- orthorhombic ordered Ba1.5Ca0.5Si [Ibam, No. 72], B on the Si site, in the growth that favours it most: ML-r2SCAN with HSE06 band edges (remark: further charges may be stable) energy of formation for net charge +2 with the electron chemical potential at the VBM 2.18 eV
- monoclinic NbYO4 [P2/c, No. 13], O self-interstitial, in the growth that favours it most: ML-r2SCAN with HSE06 band edges (remark: further charges may be stable) energy of formation for net charge +2 with the electron chemical potential at the VBM 0.92 eV
- Bi3O4Br [Cmcm], O vacancy, in the growth that favours it most: ML-r2SCAN with HSE06 band edges (remark: further charges may be stable) energy of formation for net charge +2 with the electron chemical potential at the VBM -3.54 eV
- Sr2V2O7 [C2/m], Ni on V's site, in the growth that favours it most: ML-r2SCAN with HSE06 band edges (remark: further charges may be stable) energy of formation for net charge +2 with the electron chemical potential at the VBM 1.84 eV
- orthorhombic CaBaSi [Pnma, No. 62], Ca self-interstitial, in the growth that favours it most: ML-r2SCAN with HSE06 band edges (remark: further charges may be stable) energy of formation for net charge +2 with the electron chemical potential at the VBM 1.01 eV
- rhombohedral ordered CTe0.875Se0.125 [R3m, No. 160], vacancy on the Se sublattice, in the growth that favours it most: ML-r2SCAN+rVV10 with HSE06 band edges (remark: further charges may be stable) energy of formation for net charge +2 with the electron chemical potential at the VBM 1.14 eV
- cubic TaGa3Te4 [P-43m, No. 215], Ga on the Ta site, in the growth that favours it most: ML-r2SCAN+rVV10 with HSE06 band edges (remark: further charges may be stable) energy of formation for net charge +2 with the electron chemical potential at the VBM 1.19 eV
- triclinic NbLi4KO5 [P-1, No. 2], Ti on the Nb site, in the growth that favours it most: ML-r2SCAN with HSE06 band edges (remark: further charges may be stable) energy of formation for net charge +2 with the electron chemical potential at the VBM -0.26 eV
- cubic BaO [Fm-3m, No. 225], K on the Ba site, in the growth that favours it most: ML-r2SCAN with HSE06 band edges (remark: further charges may be stable) energy of formation for net charge +2 with the electron chemical potential at the VBM 0.89 eV
- monoclinic SnCdK2SeS3 [Cm, No. 8], vacancy on the Sn sublattice, in the growth that favours it most: ML-r2SCAN+rVV10 with HSE06 band edges (remark: further charges may be stable) energy of formation for net charge +2 with the electron chemical potential at the VBM 0.04 eV
- trigonal ZrS2 [P-3m1, No. 164], Hf on the Zr site, in the growth that favours it most: ML-r2SCAN+rVV10 with HSE06 band edges (remark: further charges may be stable) energy of formation for net charge +2 with the electron chemical potential at the VBM 0.83 eV
- orthorhombic ZnRaCl2F2 [Cmc2_1, No. 36], vacancy on the F sublattice, in the growth that favours it most: ML-r2SCAN with HSE06 band edges (remark: further charges may be stable) energy of formation for net charge +2 with the electron chemical potential at the VBM -3.33 eV